Estimates from a network trained on simulations (not first-principles results)

We ran ML-r2SCAN+D3 on amorphous Sb0.36Se0.25S0.2As0.1Si0.09 (remark: a learned potential made the glass) and found that its formation energy is -0.2 eV/atom.

When amorphous As0.58Te0.26Se0.11In0.05 is calculated with ML-r2SCAN+D3 (remark: a learned potential made the glass), the formation energy is 0.1 eV/atom.

When amorphous Si0.62La0.3Y0.08O1.81 is calculated with ML-DFT (r2SCAN) (remark: a learned potential made the glass), the formation energy is -3.3 eV/atom.

We ran ML-DFT (r2SCAN) on amorphous Si64Ta18Ti18 oxynitride with 15% N (remark: a learned potential made the glass) and found that its formation energy is -2.6 eV/atom.

We ran ML-r2SCAN+D3 on amorphous Si0.49S0.32Ga0.19 (remark: a learned potential made the glass) and found that its formation energy is -0.4 eV/atom.

When amorphous Si54Al40Sc6 oxide is calculated with ML-DFT (r2SCAN) (remark: a learned potential made the glass), the formation energy is -3.0 eV/atom.

We ran ML-DFT (r2SCAN) on amorphous Al0.32Y0.29Si0.21Ta0.18O1.78 (remark: a learned potential made the glass) and found that its formation energy is -3.3 eV/atom.

When amorphous Si0.93Y0.07O1.96 is calculated with ML-DFT (r2SCAN) (remark: a learned potential made the glass), the formation energy is -3.0 eV/atom.

We ran ML-r2SCAN+D3 on amorphous Se0.76S0.11Sb0.09Ge0.04 (remark: a learned potential made the glass) and found that its formation energy is 0.0 eV/atom.

We ran ML-DFT (r2SCAN) on amorphous Sr57Mg31Si7Ti5 oxide (remark: a learned potential made the glass) and found that its formation energy is -2.9 eV/atom.

We ran ML-r2SCAN+D3 on amorphous S0.59Ge0.29Sb0.12 (remark: a learned potential made the glass) and found that its formation energy is -0.2 eV/atom.

We ran ML-r2SCAN+D3 on amorphous Te0.54Si0.22Se0.18Sb0.06 (remark: a learned potential made the glass) and found that its formation energy is -0.1 eV/atom.

We ran ML-DFT (r2SCAN) on amorphous silicon tantalum aluminum oxynitride (Ta/(Si+Ta+Al) = 0.26, Al/(Si+Ta+Al) = 0.18, N/(N+O) = 0.05) (remark: a learned potential made the glass) and found that its formation energy is -2.8 eV/atom.

We ran ML-DFT (r2SCAN) on amorphous S45Ta32Mg23 oxide (remark: a learned potential made the glass) and found that its formation energy is -2.6 eV/atom.

When amorphous Se0.69As0.18Bi0.13 is calculated with ML-r2SCAN+D3 (remark: a learned potential made the glass), the formation energy is -0.1 eV/atom.

We ran ML-DFT (r2SCAN) on amorphous Sc54Si40Ti6 oxide (remark: a learned potential made the glass) and found that its formation energy is -3.3 eV/atom.

We ran ML-r2SCAN+D3 on amorphous Te0.57Sb0.16S0.16Si0.11 (remark: a learned potential made the glass) and found that its formation energy is -0.1 eV/atom.

When amorphous silicon yttrium aluminum titanium oxynitride (Y/(Si+Y+Al+Ti) = 0.18, Al/(Si+Y+Al+Ti) = 0.13, Ti/(Si+Y+Al+Ti) = 0.1, N/(N+O) = 0.12) is calculated with ML-DFT (r2SCAN) (remark: a learned potential made the glass), the formation energy is -2.9 eV/atom.

We ran ML-DFT (r2SCAN) on amorphous Ta58Sb42 oxynitride with 8% N (remark: a learned potential made the glass) and found that its formation energy is -2.3 eV/atom.

When amorphous S41Sc23Y19Al17 oxynitride with 26% N is calculated with ML-DFT (r2SCAN) (remark: a learned potential made the glass), the formation energy is -2.6 eV/atom.

We ran ML-DFT (r2SCAN) on amorphous Ge73Sc24Ti3 oxynitride with 10% N (remark: a learned potential made the glass) and found that its formation energy is -2.3 eV/atom.

When amorphous As41Ti24Te35 is calculated with ML-r2SCAN+D3 (remark: a learned potential made the glass), the formation energy is -0.3 eV/atom.

We ran ML-DFT (r2SCAN) on amorphous aluminum silicon titanium oxynitride (Si/(Al+Si+Ti) = 0.4, Ti/(Al+Si+Ti) = 0.07, N/(N+O) = 0.22) (remark: a learned potential made the glass) and found that its formation energy is -2.6 eV/atom.

When amorphous germanium titanium oxynitride (Ti/(Ge+Ti) = 0.07, N/(N+O) = 0.18) is calculated with ML-DFT (r2SCAN) (remark: a learned potential made the glass), the formation energy is -1.8 eV/atom.

When amorphous Ge28Se50Ga22 is calculated with ML-r2SCAN+D3 (remark: a learned potential made the glass), the formation energy is -0.3 eV/atom.

When amorphous Se0.59As0.18Ge0.17S0.06 is calculated with ML-r2SCAN+D3 (remark: a learned potential made the glass), the formation energy is -0.1 eV/atom.

We ran ML-DFT (r2SCAN) on amorphous Ga0.79Sc0.18Si0.03O1.51 (remark: a learned potential made the glass) and found that its formation energy is -2.5 eV/atom.

When amorphous As0.32Ga0.31Eu0.19Si0.09Se0.09 is calculated with ML-r2SCAN+D3 (remark: a learned potential made the glass), the formation energy is -0.8 eV/atom.

We ran ML-r2SCAN+D3 on amorphous Se0.91Ge0.09 (remark: a learned potential made the glass) and found that its formation energy is 0.0 eV/atom.

We ran ML-r2SCAN+D3 on amorphous Se0.59Te0.24Sb0.17 (remark: a learned potential made the glass) and found that its formation energy is 0.0 eV/atom.

We ran ML-r2SCAN+D3 on amorphous Se0.52S0.22As0.14Si0.12 (remark: a learned potential made the glass) and found that its formation energy is -0.2 eV/atom.

We ran ML-r2SCAN+D3 on amorphous Se0.39Si0.32As0.29 (remark: a learned potential made the glass) and found that its formation energy is -0.2 eV/atom.